Task: estimate the ML-r2SCAN result for monoclinic SrGdAgO3 (#11) (evaluated at temperature T = 300 K).
Answer: isochoric volumetric heat capacity 1.99 MJ/(m³ K)

Q: What does ML-r2SCAN+rVV10 give for hexagonal ordered AlTe0.5S0.5 (#187) (evaluated at temperature T = 300 K)?
A: The isochoric volumetric heat capacity is 1.40 MJ/(m³ K).

Q: What does ML-r2SCAN+U give for MgMnO3 ilmenite (evaluated at temperature T = 300 K)?
A: The isochoric volumetric heat capacity is 3.04 MJ/(m³ K).

Q: What does ML-r2SCAN give for K2Te4O9 (R3) (at 300 K)?
A: The isochoric volumetric heat capacity is 1.92 MJ/(m³ K).

Task: estimate the ML-r2SCAN result for InSb3O6 (I-42m) (at 300 K).
Answer: isochoric volumetric heat capacity 2.02 MJ/(m³ K)

Task: estimate the ML-r2SCAN result for monoclinic BaP3 (#12) (evaluated at temperature T = 300 K).
Answer: isochoric volumetric heat capacity 1.47 MJ/(m³ K)

Task: estimate the ML-r2SCAN result for tetragonal BaBe2N2 (#140) (evaluated at temperature T = 300 K).
Answer: isochoric volumetric heat capacity 2.02 MJ/(m³ K)

Task: estimate the ML-r2SCAN result for cubic Tb2Tc2O7 (#227) (evaluated at temperature T = 300 K).
Answer: isochoric volumetric heat capacity 2.64 MJ/(m³ K)

Task: estimate the ML-r2SCAN+rVV10 result for Sr3B2S6 (P-1) (at 300 K).
Answer: isochoric volumetric heat capacity 1.48 MJ/(m³ K)

Task: estimate the ML-r2SCAN+rVV10 result for monoclinic Ba6Sr2Te3SeO4 (#14) (evaluated at temperature T = 300 K).
Answer: isochoric volumetric heat capacity 1.30 MJ/(m³ K)

Task: estimate the ML-r2SCAN result for tetragonal Ca2CuCrO3S (#129) (evaluated at temperature T = 300 K).
Answer: isochoric volumetric heat capacity 2.59 MJ/(m³ K)

Task: estimate the ML-r2SCAN+rVV10 result for Cs2Sb2Se4S (Pna21) (at 300 K).
Answer: isochoric volumetric heat capacity 1.17 MJ/(m³ K)